In$_3$Se$_5$S$_{10}$ in No. 160
functional: ML-r²SCAN
plasma frequency: 1.00 eV

amorphous hafnium zirconium lanthanum titanium oxide (Zr/(Hf+Zr+La+Ti) = 0.25, La/(Hf+Zr+La+Ti) = 0.16, Ti/(Hf+Zr+La+Ti) = 0.06)
functional: ML-r²SCAN
remark: a learned potential made the glass
zero-frequency dielectric constant: 21.7

Y3MnTe in P21/m
functional: ML-r²SCAN+rVV10
bulk elastic modulus: 55 GPa

Zr$_2$Ac$_2$O$_7$ in No. 227
functional: ML-r²SCAN
low-frequency dielectric constant: 32.3

NbZrGe in No. 62
functional: ML-r²SCAN
G-modulus: 86 GPa

(1 1 2)-oriented Mg$_2$ZnTi surface in No. 139
functional: ML-RPBE
energy of nitrogen adsorption with the revised Perdew–Burke–Ernzerhof (RPBE) functional: -1.83 eV

Mn$_3$La on top of amorphous ZrO$_2$
functional: ML-r²SCAN
remark: a learned potential made the glass; this method failed a lab check
metal gate effective work function: 3.59 eV

Sc3AlFeCu3P2O12 in P1, at 300 K
functional: ML-r²SCAN+U
monoisotopic lattice thermal conductivity: 2.70 W/m·K

a-Ti-Si-O (cation ratio Ti:Si = 65:35)
functional: ML-r²SCAN
remark: a learned potential made the glass
zero-frequency dielectric constant: 13.7

TaZnLaO$_6$ in No. 149
functional: ML-r²SCAN
remark: without LO-TO splitting
top zone-centre optical mode: 784 1/cm

(1 0 4)-oriented GaInDyNdSb$_4$ surface in No. 129
functional: ML-r²SCAN
workfunction: 4.14 eV

Ni3CdO4 in P2/m
functional: ML-r²SCAN
r2SCAN-BTE orientationally averaged lattice thermal conductivity at 300 K in the isotopically pure limit: 10.2 W/m·K